Estimated by a model fitted to DFT

Calculations on fcc Pt (111) grown on cubic ScPt3 (100) with ML-estimated r2SCAN+rVV10 yield a work of separation of 4.47 J/m².
With ML-estimated r2SCAN+rVV10, we obtain for Fm-3m Pb(111) on Fd-3m C(110) (remark: this method failed a lab check: work of separation) a work of separation of 2.3 J/m².
Calculations on cubic NbO (100) grown on cubic GaSb (110) with ML-estimated r2SCAN+rVV10 (remark: this method failed a lab check: work of separation) yield a work of separation of 2.15 J/m².
With ML-estimated r2SCAN+rVV10, we obtain for α-Ti3SiC2 (0001) grown on hexagonal Pt2B (10-10) a work of separation of 5.52 J/m².
Calculations on Pmn21 AgCu2PS4(110) on P-3m1 TiS2(0001) with ML-estimated r2SCAN+rVV10 yield a work of separation of 0.3 J/m².
Calculations on C40 NbGe2 (10-10) grown on cubic FeNi3 (100) with ML-estimated r2SCAN+rVV10 yield a work of separation of 3.91 J/m².
Calculations on hexagonal Hf2S (0001) grown on cubic RhSi (111) with ML-estimated r2SCAN+rVV10 yield a work of separation of 5.13 J/m².
With ML-estimated r2SCAN+rVV10, we obtain for tetragonal AlGaAs2 (001) [zincblende (100)] grown on orthorhombic Sb2Se3 (100) a work of separation of 0.41 J/m².
Calculations on α-B6O (0001) grown on TiSi2-type RuAl2 (001) with ML-estimated r2SCAN+rVV10 yield a work of separation of 3.48 J/m².
Calculations on hexagonal WB2 (10-12) grown on wurtz-stannite Cu2ZnSiS4 (010) with ML-estimated r2SCAN+rVV10 (remark: this method failed a lab check: work of separation) yield a work of separation of 1.25 J/m².
With ML-estimated r2SCAN+rVV10, we obtain for pyrite-type PdSb2 (111) grown on trigonal Ta2C (0001) a work of separation of 3.27 J/m².
With ML-estimated r2SCAN+rVV10, we obtain for β-TeO3 (01-12) grown on cubic PbTiO3 (100) a work of separation of 1.18 J/m².
Calculations on tetragonal ZrO2 (001) grown on orthorhombic SiS2 (010) with ML-estimated r2SCAN+rVV10 yield a work of separation of 0.22 J/m².
With ML-estimated r2SCAN+rVV10, we obtain for trigonal HfTe2 (0001) grown on bcc Li (100) a work of separation of 1.28 J/m².
Calculations on cubic LaSn3 (110) grown on cubic SiC2N4 (100) with ML-estimated r2SCAN+rVV10 (remark: this method failed a lab check: work of separation) yield a work of separation of 1.03 J/m².
With ML-estimated r2SCAN+rVV10, we obtain for Cmcm TaB(001) on I41/amd Sn(100) a work of separation of 2.75 J/m².